Machine-learning estimates

Within ML-r²SCAN, Zr9Cr4Fe [P6_3/mmc] is found to have a Fermi-level spin polarization magnitude of 0 %.
Within ML-r²SCAN, Pm3Hf4Al6Ge7C3 [P4/mmm] is found to have a max. phonon frequency of 667 cm^-1.
Within ML-r²SCAN, Pa3Ni2In3 [P-62m] is found to have an ε2^inter(1 eV) of 46.
ordered MgPbAs1.5P0.5 [C2] was studied in ML-HSE, where its predicted minimum direct energy gap equals 0.8 eV.
ScNi2Zn3 [P6/mmm] was studied in ML-r²SCAN, where its quasi-static Q_LSPR (−ε1/ε2) at 633 nm equals 0.1.
C14H10N4O6Mn [P-1] was studied in ML-r²SCAN+rVV10, where its predicted dE_g/d ln V equals 2.1 eV.
Ba2In3Sn3 [Pmmm] was studied in ML-r²SCAN, where its elastic anisotropy index Aᵁ equals 0.20.
Within ML-r²SCAN, TaMo6 [R-3] is found to have a Poisson ratio of 0.30.
Na2ZnGe3O8 [P2_1] was studied in ML-HSE, where its predicted minimum direct energy gap equals 4.7 eV.
Sr5Ga6O14 [P2_1/c] was studied in ML-HSE06, of the electrons alone, at long wavelengths, where its index of refraction (n) equals 1.8.
P63/mmc Nb2AlC(0001) on F-43m InP(110), fit 2 was studied in ML-r²SCAN+rVV10, where its interface dipole potential step ΔV equals 0.5 eV.
Within ML-r²SCAN+rVV10 and r²SCAN, C12H14Cl2O4 [C2/c] is found to have a valence-band Fröhlich constant of 4.